Compound  Theory  Remark  Valence band offset Ev(film) − Ev(substrate) [eV]
film of SiC (110) [F-43m] on GdAlO3 (110)  ML-r2SCAN+rVV10 with HSE06 band edges  4f levels left out  2.98
film of RbNdSe2 (0001) on Bi2Te3 (0001)  ML-r2SCAN+rVV10 with HSE06 band edges  4f levels left out  1.04
film of TiPtSn (110) on cubic La2O3 (110)  ML-r2SCAN+rVV10 with HSE06 band edges  -  3.17
film of BaTiSi3O9 (0001) on CuInSe2 (103)  ML-r2SCAN+rVV10 with HSE06 band edges  -  -2.79
I4/mcm AgAuF4(100) on R-3m CuGaO2(01-12)  ML-r2SCAN+rVV10 with HSE06 band edges  -  -0.85
film of Ar (111) on Cu2SiSe3 (010)  ML-r2SCAN+rVV10 with HSE06 band edges  -  -5.44
film of cubic CdSe (110) on FeAs2 (101)  ML-r2SCAN+rVV10 with HSE06 band edges  -  -0.77
Fm-3m LiH(100) on P-3m1 SrZn2P2(0001)  ML-r2SCAN+rVV10 with HSE06 band edges  -  -1.65